# Learned estimates of DFT results for materials that may not exist

Within ML-r2SCAN, Sn$_4$MgSr$_3$P$_8$ in R-3, #148 is found to have an electron polaron mass of 0.39 m_0.
Ti$_9$Hf$_2$O$_{22}$ in C2, #5 was studied in ML-r2SCAN, where its electron polaron mass equals 12 m_0.
Pt$_2$AlTlSe$_6$ in Fdd2, #43 was studied in ML-r2SCAN, where its electron polaron mass equals 0.6 m_0.
ScCuO$_3$ in P6$_3$cm, #185 was studied in ML-r2SCAN, where its electron polaron mass equals 2.7 m_0.
Within ML-r2SCAN, Ga$_2$TeSe$_4$ in I4/m, #87 is found to have an electron polaron mass of 0.31 m_0.
Within ML-r2SCAN, Ta$_4$LiNa$_3$O$_{12}$ in P4/mmm, #123 is found to have an electron polaron mass of 1.0 m_0.
WTaCuO$_7$ in P1, #1 was studied in ML-r2SCAN, where its electron polaron mass equals 3.1 m_0.
Within ML-r2SCAN+rVV10 and r2SCAN, GaCl$_3$ in C2/m, #12 is found to have an electron polaron mass of 1.1 m_0.
Sr$_3$Te$_2$O$_9$ in P6$_3$/mmc, #194 was studied in ML-r2SCAN, where its electron polaron mass equals 0.8 m_0.
Within ML-r2SCAN, TaLuSn$_2$O$_6$ in Pm, #6 is found to have an electron polaron mass of 1.4 m_0.
Within ML-r2SCAN, BiAc2AsO8 in P-3 is found to have an electron polaron mass of 1.2 m_0.
Within ML-r2SCAN, Ba$_3$In$_2$P$_4$O$_{16}$ in P2$_1$/c, #14 is found to have an electron polaron mass of 1.1 m_0.